# Values estimated by a neural network for possibly hypothetical materials

1. La6YZr2Pt9Rh5 (I-4m2): ML-r2SCAN ρ_0λ along the best axis 20.3 ×10⁻¹⁶ Ω m²
2. Mg2GaFeO4 (Fd-3m): ML-r²SCAN+U phonon cut-off frequency ν_max 646 cm^-1
3. monoclinic Na2MgSnSe4 (P2/m): an ML model of an independent-particle absorption spectrum (r²SCAN+rVV10, shifted to HSE06's gap) birefringence (λ = 589 nm) 0.34
4. monoclinic NaLi3Ga4Te4S4 (Cc), 300 K: ML-r²SCAN+rVV10 lattice thermal conductivity (k_L) 2.37 W/(m·K)
5. orthorhombic Ba4SbTe2Br (Immm): ML-r²SCAN shifted to the HSE06 gap + SOC birefringence (λ = 589 nm) 0.083
6. triclinic BaIn2NiPd3Au (P1): ML-r2SCAN C44 25.3 GPa
7. hexagonal SrMgO3 (P63mc): ML-r²SCAN+U shifted to the HSE06 gap E_onset (direct absorption, α = 1/μm) 4.80 eV
8. Mg2Ni3In (P63/mmc): ML-r2SCAN total solar absorptance of an opaque surface 35.9 %